# Neural-network predictions (not simulated directly)

| Crystal | Space group | Functional | Rms Fermi velocity [×10⁵ m/s] |
|---|---|---|---|
| tetragonal ScCr₂Si₂ | I4/mmm, No. 139 | ML-r²SCAN | 3.81 |
| tetragonal BaLa₁₀Zn₂Co₆Ge₁₄ | I4mm, No. 107 | ML-r²SCAN | 2.04 |
| MoIr3B4 | Imm2 | ML-r²SCAN | 5.08 |
| monoclinic Hf₅NbN₆ | C2/m, No. 12 | ML-r²SCAN | 6.98 |
| Sb5Se5O2 | C2/m | ML-r2SCAN+rVV10 | 5.19 |
| monoclinic Ni₃IrPt₂ | C2/m, No. 12 | ML-r²SCAN | 3.35 |
| Mg2PdNi | I4/mmm | ML-r²SCAN | 8.6 |
| tetragonal ZnPd₇P₂ | I4/mmm, No. 139 | ML-r²SCAN | 5.80 |
| hexagonal Y₂₁Mg₃Ga₉Ag₂₁Pd₁₆ | P6̄2m, No. 189 | ML-r²SCAN | 3.46 |
| monoclinic La₂CoAg | P2₁/m, No. 11 | ML-r²SCAN | 2.86 |
| monoclinic AgPd₂Sr₂ | C2/m, No. 12 | ML-r²SCAN | 6.28 |
| monoclinic Mg₃Ag₄Al₂ | C2/m, No. 12 | ML-r²SCAN | 10.1 |
| hexagonal Mg₂Cu₃Ge | P6₃/mmc, No. 194 | ML-r²SCAN | 8.3 |
| monoclinic Tl₂V₃O₆ | C2/m, No. 12 | ML-r²SCAN | 2.54 |
| trigonal Mg₂Ag₃Sn | P3̄m1, No. 164 | ML-r²SCAN | 10.3 |
| orthorhombic RuTaSe₅ | Cmcm, No. 63 | ML-r2SCAN+rVV10 | 4.09 |